Estimated by a model fitted to DFT

cubic HoHg (110) on a tetragonal InGaAs2 (100) [zincblende (110)] substrate by ML-predicted r2SCAN+rVV10 (remark: this method failed a lab check: work of separation) => work per unit area to separate the interface into two free surfaces 1.8 J/m^2
hexagonal Y5Ge3 (0001) on a hexagonal Nb4AlC3 (0001) substrate by ML-predicted r2SCAN+rVV10 => work per unit area to separate the interface into two free surfaces 3.3 J/m^2
hexagonal TaS2 (0001) on an orthorhombic ScGe (111) substrate by ML-predicted r2SCAN+rVV10 => work per unit area to separate the interface into two free surfaces 1.2 J/m^2
cubic Co2FeAl (100) on a monoclinic NdS2 (010) substrate by ML-predicted r2SCAN+rVV10 (remark: this method failed a lab check: work of separation) => work per unit area to separate the interface into two free surfaces 2.1 J/m^2
monoclinic Ta2O5 (100) on an orthorhombic Zn2PN3 (100) substrate by ML-predicted r2SCAN+rVV10 => work per unit area to separate the interface into two free surfaces 1.9 J/m^2
Cmcm ScGe(111) on F-43m GaN(110) by ML-predicted r2SCAN+rVV10 (remark: this method failed a lab check: work of separation) => work per unit area to separate the interface into two free surfaces 2.6 J/m^2
hexagonal PtSn (10-11) on a cubic LiTl (100) substrate by ML-predicted r2SCAN+rVV10 => work per unit area to separate the interface into two free surfaces 2.2 J/m^2
tetragonal Pt2Si (101) on a cubic ZrC (100) substrate by ML-predicted r2SCAN+rVV10 => work per unit area to separate the interface into two free surfaces 2.7 J/m^2
tetragonal ScVO4 (110) on a monoclinic LaNbO4 (010) substrate by ML-predicted r2SCAN+rVV10 => work per unit area to separate the interface into two free surfaces 1.1 J/m^2
hexagonal Tb (10-10) on a monoclinic YTaO4 (001) substrate by ML-predicted r2SCAN+rVV10 (remark: this method failed a lab check: work of separation) => work per unit area to separate the interface into two free surfaces 1.6 J/m^2
P63/mmc NbSe2(0001) on P42/mnm GeO2(101) by ML-predicted r2SCAN+rVV10 (remark: this method failed a lab check: work of separation) => work per unit area to separate the interface into two free surfaces 0.3 J/m^2
hexagonal Mg (10-11) on a rhombohedral RbSmS2 (10-14) substrate by ML-predicted r2SCAN+rVV10 (remark: this method failed a lab check: work of separation) => work per unit area to separate the interface into two free surfaces 0.8 J/m^2
trigonal NiTe2 (0001) on a cubic PbTe (100) substrate by ML-predicted r2SCAN+rVV10 (remark: this method failed a lab check: work of separation) => work per unit area to separate the interface into two free surfaces 0.4 J/m^2
cubic NbO (110) on a cubic PrMg2 (100) substrate by ML-predicted r2SCAN+rVV10 => work per unit area to separate the interface into two free surfaces 2.5 J/m^2
tetragonal BaTe3 (100) on a hexagonal BaAl2O4 (0001) substrate by ML-predicted r2SCAN+rVV10 => work per unit area to separate the interface into two free surfaces 0.4 J/m^2
orthorhombic CaZrO3 (001) on a trigonal Si3N4 (10-10) substrate by ML-predicted r2SCAN+rVV10 => work per unit area to separate the interface into two free surfaces 4 J/m^2
monoclinic HfTe3 (001) on a rhombohedral Pt3Te4 (0001) substrate by ML-predicted r2SCAN+rVV10 => work per unit area to separate the interface into two free surfaces 0.4 J/m^2
hexagonal C (0001) on a hexagonal KSnAs (10-10) substrate by ML-predicted r2SCAN+rVV10 (remark: this method failed a lab check: work of separation) => work per unit area to separate the interface into two free surfaces 0.3 J/m^2
RuAl (110)/Ti-terminated Ti2AlN (0001) (211 MAX type) by ML-predicted r2SCAN+rVV10 (remark: this method has passed no lab check, and failed one on pairs that react) => reversible work per unit area to separate the interface into two free surfaces 5.4 J/m^2
Pnma PtGe(011) on Im-3m V(111) by ML-predicted r2SCAN+rVV10 => work per unit area to separate the interface into two free surfaces 4.1 J/m^2
cubic NdHg (100) on a trigonal CaI2 (0001) substrate by ML-predicted r2SCAN+rVV10 (remark: this method failed a lab check: work of separation) => work per unit area to separate the interface into two free surfaces 0.4 J/m^2
cubic TiN (100) on a hexagonal LiPd (10-10) substrate by ML-predicted r2SCAN+rVV10 => work per unit area to separate the interface into two free surfaces 2 J/m^2
Rh (111)/Al2O3 (11−20) (corundum structure) by ML-predicted r2SCAN+rVV10 (remark: this method failed a lab check: a work of adhesion's change between two substrates) => reversible work per unit area to separate the interface into two free surfaces 1.7 J/m^2
P-3m1 SrMg2Sb2(0001) on I-42m Cu2CdGeSe4(001) by ML-predicted r2SCAN+rVV10 => work per unit area to separate the interface into two free surfaces 0.7 J/m^2